Surrogate-model predictions

formula	method	remark	W_sep [J/m^2]
TiW(111) [bcc (111)]/YCu5(0001)	estimated r²SCAN+rVV10	-	3.57
Fd-3m LiZn(111) on I41/amd TiO2(101)	estimated r²SCAN+rVV10	this method failed a lab check: work of separation	1.25